Estimates for ideal, clean interfaces

1. Cmcm ZrGe2(010) on R-3m NaInS2(10-14): surrogate r2SCAN+rVV10 (remark: this method failed a lab check: work of separation) interfacial work of separation 1.53 J m⁻²
2. Cmcm TiSi2(010) on P63/mmc Lu(0001): surrogate r2SCAN+rVV10 interfacial work of separation 3.76 J m⁻²
3. hexagonal La(0001) grown on ZnGeO3(0001): surrogate r2SCAN+rVV10 (remark: this method failed a lab check: work of separation) interfacial work of separation 2.09 J m⁻²
4. YNi2(110) grown on Ti3O(10-11): surrogate r2SCAN+rVV10 interfacial work of separation 3.7 J m⁻²
5. Ca(001) on NiSi(111) (MnP structure): surrogate r2SCAN+rVV10 (remark: this method has passed no lab check, and failed one on pairs that react) interfacial work of separation 2.35 J m⁻²
6. BaSi2O5(100) grown on InS(010): surrogate r2SCAN+rVV10 interfacial work of separation 0.27 J m⁻²
7. AlGaN2(010) [wurtzite (10-10)] grown on ScNbO4(010): surrogate r2SCAN+rVV10 interfacial work of separation 1.74 J m⁻²
8. Pd7Se4(010) grown on CuInSe2(101): surrogate r2SCAN+rVV10 (remark: this method failed a lab check: work of separation) interfacial work of separation 1.19 J m⁻²